Estimated by a model fitted to DFT

With ML-estimated HSE06, we obtain for gallium incorporated on the indium sublattice paired with phosphorus incorporated on the oxygen sublattice in bixbyite In2O3 (#206) a binding energy (positive if they attract) (Ga_In(0) + P_O(+1) → Ga_In–P_O(+1)) of 0.96 eV.